| formula | space group | system | functional | remark | result |
|---|---|---|---|---|---|
| P4/mmm MnPt(101) on P3121 AlPO4(0001) | - | - | ML-r2SCAN+rVV10 | this method failed a lab check | work of separation 1.63 J/m² |
| P42/mnm IrO2(100) on F-43m InAs(100) | - | - | ML-r2SCAN+rVV10 with HSE06 band edges | this method failed a lab check | electron barrier 0.01 eV |
| UNiSb4 | I4/mmm | - | ML-r²SCAN | - | plasma energy in r2SCAN 3.00 eV |
| VNi3As3 | Pmm2 | - | ML-r2SCAN+rVV10 | - | formation energy -0.36 eV/atom |
| Hf12Cu2Pb2SN4O26 | P-1 | - | ML-r²SCAN | - | hole mass 11.0 m_e |
| Ca6RhGa2 | P21/c | - | ML-r²SCAN | - | formation energy -0.36 eV/atom |
| K4CeTh3S10 | Cmce | - | ML-r2SCAN and r2SCAN+rVV10 | - | electronic permittivity 5.07 |
| monolayer TiS3 on VN(100) | - | - | ML-r2SCAN+rVV10 with HSE06 band edges | this method failed a lab check | electron barrier 0.11 eV |
| SiGe (Ge content 28.125%)/SiGe (Ge content 46.875%) heterostructure on Si(001) | - | - | ML-HSE06 with spin–orbit coupling | this method failed a lab check | hole barrier from the first layer into the second -0.19 eV |
| Re(0001) on a Ca2SnO4(010) substrate | - | - | ML-r2SCAN+rVV10 with HSE06 band edges | this method failed a lab check | electron barrier 0.98 eV |
| La4CBi2 | I4/mmm | V_La migration, path: the easiest | ML-r2SCAN on a learned potential's paths | - | migration barrier 0.92 eV |
| non-crystalline BPTiOx (B:P:Ti = 40:33:27) | - | - | ML-r2SCAN+rVV10 | a learned potential made the glass | Young's modulus 56 GPa |
| Ba4Hf3PtO12 | Pm | V_O | an ML model of the study of a defect (r2SCAN, against HSE06's band edges) | further charges may be stable | defect's formation energy in mid-gap, under the growth that favours it 2.08 eV |
| PtP2(110)/cubic BN(100) heterojunction, lattice match 2 | - | - | ML-r2SCAN+rVV10 with HSE06 band edges | - | valence offset (film less substrate) 1.59 eV |
| CuPd(110) on IrSi(011) (MnP structure) | - | - | ML-r2SCAN+rVV10 | this method failed a lab check | work of separation 3.41 J/m² |
| Y2BiO2(10-11) surface | P-6m2 | - | ML-r2SCAN+rVV10 | - | surface energy 1.03 J/m2 |
| Na5Gd4Si4O16F | I-4 | - | ML-r²SCAN | - | formation energy -3.17 eV/atom |
| CsAcS2 | R-3m | - | ML-HSEsol | - | formation energy -2.10 eV/atom |
| Lu2BeS4 | Fd-3m | - | ML-r2SCAN0 | without LO-TO splitting | highest zone-center phonon frequency 454 cm-1 |
| praseodymium phosphate(010) surface | C2/c | - | ML-r²SCAN | 4f levels left out | ionization energy 7.21 eV |
| Ta(110)/zircon-type HfSiO4(101) interface | - | - | ML-r2SCAN+rVV10 | this method failed a lab check | work of separation 1.91 J/m² |
| LiMgVO4 | I-4 | - | ML-r2SCAN+U | - | bulk modulus 49.7 GPa |
| Cu3Au(111)/orthorhombic perovskite-type LaScO3(001) interface | - | - | ML-r2SCAN+rVV10 with HSE06 band edges | - | electron barrier 2.68 eV |
| sodalite-type Mg4P6N12S | - | V_N | ML-DD-RSH-CAM | further charges may be stable | transition level above valence band (0/-1) 4.49 eV |
| TlIn2Ga4Te6Mo | Cm | temperature: 300 | ML-r2SCAN+rVV10 | - | mean lattice thermal conductivity with one isotope of each element at 300 K by the Boltzmann equation in r2SCAN 0.73 W/(m K) |
| a-Zr–Fe–B (63 at.% Zr, 21 at.% Fe and 16 at.% B) | - | - | ML-r²SCAN | a learned potential made the glass; the modulus is about 15% above a fully relaxed glass's | Young's modulus 86 GPa |
| ordered Cd0.75Zn0.25Se | I-42m | interstitial Se (Se_i) diffusion, path: the easiest | ML-HSE06 on a learned potential's paths | - | migration barrier 0.36 eV |
| TiPd12Si3(211) surface | Im-3m | - | ML-r²SCAN | - | surface energy 1.63 J/m2 |
| Pt(001)/Li-terminated γ-LiAlO2-type LiAlO2(101) interface | - | - | ML-r2SCAN+rVV10 with HSE06 band edges | - | electron barrier 3.35 eV |
| V2CrRh | P4/mmm | - | ML-r²SCAN | - | formation energy -0.22 eV/atom |
| LaSi/β-Ga2O3(100) contact | - | - | ML-r²SCAN | - | interface energy -3.73 J/m² |
| SrCaGeS4(100) surface | P21/m | from the bulk band edges | ML-r2SCAN+rVV10 | - | ionization energy 5.69 eV |